Ba$_{6}$Pb$_{4}$S$_{5}$O$_{5}$ (space group C2), temperature: 300 / ML-r2SCAN+rVV10 / mean lattice thermal conductivity with one isotope of each element at 300 K by the Boltzmann equation in r2SCAN 0.89 W/(m K)
Al0.4375Ga0.5625As/GaSb on In0.9625Ga0.0375P(001) / ML-HSE06 with spin–orbit coupling (remark: this method failed a lab check) / electron barrier from the first layer into the second 0.24 eV
Ba$_{3}$MoO$_{6}$ (space group R$\bar{3}$), (21$\bar{3}$4) surface plane, from the bulk band edges / ML-r2SCAN / ionization potential 4.31 eV
a-La$_{0.45}$Hf$_{0.29}$Ti$_{0.13}$Y$_{0.13}$O$_{1.71}$ / ML-r2SCAN+rVV10 (remark: a learned potential made the glass) / formation energy -3.74 eV/atom
BiPdScSe$_{3}$ (space group P2$_{1}$/m) / ML-r2SCAN+rVV10 / bulk modulus 48.1 GPa
CaYCuTeS2 (space group Cmcm) / ML-r2SCAN / bulk modulus 50.0 GPa
K$_{7}$Ni$_{2}$Ag$_{2}$TlAs$_{4}$ (space group P1), neutral point defect V$_\text{Ag}$, Ag-rich regime / ML-r2SCAN+rVV10 / defect formation energy 0.74 eV
amorphous tin zinc oxynitride (Zn/(Sn+Zn) = 0.36, N/(N+O) = 0.36) / ML-r2SCAN+rVV10 (remark: a learned potential made the glass) / Young's modulus 115 GPa
ScNiBC (space group P4/nmm) / ML-r2SCAN / plasma frequency 3.16 eV
Co6RhP4 (space group P-6m2) / ML-r2SCAN / predicted band gap 0.00 eV
Ru(0001)/GaN(11$\bar{2}$0) interface / ML-r2SCAN+rVV10 with HSE06 band edges / electron barrier 1.34 eV
a-Te$_{0.66}$Si$_{0.15}$Sb$_{0.15}$Ag$_{0.04}$ / ML-r2SCAN+rVV10 (remark: a learned potential made the glass) / density 5.34 g/cm³
Ca$_{2}$PtCu$_{3}$Sn$_{4}$ (space group P$\bar{4}$m2) / ML-r2SCAN / bulk modulus 77 GPa
ScNb$_{3}$C$_{4}$ (space group C2/m), (100) surface plane / ML-r2SCAN / work function 3.59 eV
DyTa$_{4}$Hg$_{5}$Te$_{2}$Pd (space group P1), (100) surface plane / ML-r2SCAN / surface energy 0.54 J/m²
hexagonal La₃MnAlS₇ (202̄1) surface (space group P6₃, No. 173), from the bulk band edges / ML-r2SCAN / ionization potential 5.26 eV